Estimates only: a machine-learned model predicted what each named method would give, and no value below is a calculation or measurement. Some random noise has been added.

Result for the 1NN complex of vanadium on the Si sublattice with Sr on a host lattice site in silicon, estimated HSE06 level, pairing energy (isolated neutral defects minus neutral pair, positive if bound): about 3.3 eV.
Estimated HSE06 puts the defect-pair binding energy for Fe on the Ge sublattice directly beside Y occupying one Ge site in SiGe, ordered as zinc blende (the real alloy is random) (remark: all defects neutral) at 1.3 eV.
The estimated HSE06 value of the interstitial trapping energy for silicon containing an interstitial S atom attached to a vacant site bordered by one S in substitutional positions (remark: all defects neutral) is 5.3 eV.
The table lists the estimated HSE06 total binding energy (fully separated minus clustered, neutral charge states throughout) for a cluster of two Se and one Al substituted next to a vacancy in silicon as 6.78 eV.
According to estimated HSE06, the total binding energy (neutral cluster relative to all its separate neutral parts, positive if bound) for a cluster of two Al and two C substituted next to a vacancy in silicon equals 2.6 eV.
The table lists the estimated HSE06 interstitial binding energy (relative to the existing neutral cluster and a distant neutral interstitial, positive if bound) for the Ta_i defect trapped by a complex of one vacancy and four N on adjoining lattice sites in germanium as about 3.49 eV.
Here the neutral binding energy (referenced to the two isolated neutral defects, positive if pairing is favoured) for Si (Fd-3m) containing substitutional Ge and Pt substituting for Si as nearest neighbours is given by estimated HSE06 as 0.1 eV.
Entry for the 1NN complex of the Cr interstitial with Cr at a site normally held by Ge in SiGe, ordered as zinc blende (the real alloy is random): estimated HSE06 binding energy (cost of moving the two defects far apart, all species neutral) = 2.5 eV.
Modelling Au on a host lattice site and a single Li interstitial in adjacent positions in the Si lattice with estimated HSE06, one finds that the pair dissociation energy (energy needed to split the neutral pair into isolated neutral defects) is 1.44 eV.
The binding energy (cost of moving the two defects far apart, all species neutral) for the F-on-Ge substitution next to a vacant Ge site in SiGe, ordered as zinc blende (the real alloy is random), according to estimated HSE06, is 2.14 eV.
